A fitted model's guesses

ML-DFT-r2SCAN run on Sr2CaIn4Si3 in No. 115 finished: imaginary part of the interband dielectric function at 3 eV = 15.1
ML-r²SCAN+rVV10 run on Bi3SbAs2 in P-3m1 finished: imaginary part of the interband dielectric function at 3 eV = 7.59
ML-DFT-r2SCAN run on La2ZnGa in No. 225 finished: imaginary part of the interband dielectric function at 3 eV = 10.2
ML-DFT-r2SCAN run on Ca8U2Ni2AgGe2 in C2/m finished: imaginary part of the interband dielectric function at 3 eV = 9.0
ML-DFT-r2SCAN run on Nb5PtBi3 in No. 193 finished: imaginary part of the interband dielectric function at 3 eV = 16.8
ML-DFT-r2SCAN run on Ca2Zr3Ga3Ru in No. 12 finished: imaginary part of the interband dielectric function at 3 eV = 13.2
ML-DFT-r2SCAN run on La6IrPd5 in No. 71 finished: imaginary part of the interband dielectric function at 3 eV = 11.3
ML-DFT-r2SCAN run on Zr2CuAl in No. 166 finished: imaginary part of the interband dielectric function at 3 eV = 14.5
ML-DFT-r2SCAN run on MnIrPt12Rh2 in P-42m finished: imaginary part of the interband dielectric function at 3 eV = 13.2
ML-DFT-r2SCAN run on ScAu5Zn4 in No. 123 finished: imaginary part of the interband dielectric function at 3 eV = 10.5
ML-DFT-r2SCAN run on La3YNi4 in No. 25 finished: imaginary part of the interband dielectric function at 3 eV = 13.7
ML-DFT-r2SCAN run on CaAu2Y2 in No. 166 finished: imaginary part of the interband dielectric function at 3 eV = 4.71
ML-DFT-r2SCAN run on LaZrIrZn in No. 164 finished: imaginary part of the interband dielectric function at 3 eV = 13.8
ML-DFT-r2SCAN run on TaVRe in Imma finished: imaginary part of the interband dielectric function at 3 eV = 23.8
ML-DFT-r2SCAN run on DyCo2Sn6Ge3 in No. 8 finished: imaginary part of the interband dielectric function at 3 eV = 22.6
ML-DFT-r2SCAN run on ScTi2AlN in P4/mmm finished: imaginary part of the interband dielectric function at 3 eV = 15.8
ML-DFT-r2SCAN run on ZrVMo14 in No. 65 finished: imaginary part of the interband dielectric function at 3 eV = 23.9
ML-DFT-r2SCAN run on YAgIn5 in No. 123 finished: imaginary part of the interband dielectric function at 3 eV = 12.0
ML-DFT-r2SCAN run on Sc4InGeC2 in No. 2 finished: imaginary part of the interband dielectric function at 3 eV = 9.3
ML-DFT-r2SCAN run on Ba7FeNi3Rh8 in No. 8 finished: imaginary part of the interband dielectric function at 3 eV = 12.5
ML-DFT-r2SCAN run on Mn4Pd2GeSi in P-6m2 finished: imaginary part of the interband dielectric function at 3 eV = 13.3
ML-DFT-r2SCAN run on Y2Pt3Sb9 in No. 63 finished: imaginary part of the interband dielectric function at 3 eV = 19.6
ML-DFT-r2SCAN run on SiY2Ni in Cmcm finished: imaginary part of the interband dielectric function at 3 eV = 9.6
ML-DFT-r2SCAN run on Ti4GaCo4 in No. 139 finished: imaginary part of the interband dielectric function at 3 eV = 26.2
ML-DFT-r2SCAN run on HfPdZn2 in Cmcm finished: imaginary part of the interband dielectric function at 3 eV = 11.3
ML-DFT-r2SCAN run on Li4Mg3ScCo4 in No. 160 finished: imaginary part of the interband dielectric function at 3 eV = 10.1
ML-DFT-r2SCAN run on Co5IrPt2 in I4/mmm finished: imaginary part of the interband dielectric function at 3 eV = 15.6
ML-DFT-r2SCAN run on ScAgCr2 in No. 63 finished: imaginary part of the interband dielectric function at 3 eV = 13.5
ML-DFT-r2SCAN run on Ca3Tb5 in No. 123 finished: imaginary part of the interband dielectric function at 3 eV = 6.21
ML-DFT-r2SCAN run on IrTi3Cu4 in No. 166 finished: imaginary part of the interband dielectric function at 3 eV = 14.6
ML-DFT-r2SCAN run on PtMnFeCo in F-43m finished: imaginary part of the interband dielectric function at 3 eV = 15.6
ML-DFT-r2SCAN run on RhZn2Ge2 in No. 12 finished: imaginary part of the interband dielectric function at 3 eV = 18.6